Estimates, from a fitted model

# room-temperature ML-estimated band gap for BrCd2GaN2
value = '1.82 eV'

We note that I2O7 has an ML-estimated band gap of 3.42 eV.

Sr3GdFe0.06Rh0.94O6 has an ML-estimated band gap of approximately 2.10 electronvolts.

Hint: SnAg2MgSe3O has an ML-estimated bandgap of 2.27 electron volts.

Panel (b): ZrIn2Sn2GeS9, room-temperature ML-estimated band gap 1.9 electron volts.

So the ML-estimated band gap of Si10H8 (space group P21/c) is 2.41 eV.

Meanwhile, the ML-estimated band gap of Sr3N2 is 1.13 eV.

Summary
CoSbO
ML-estimated band gap: 0.61 eV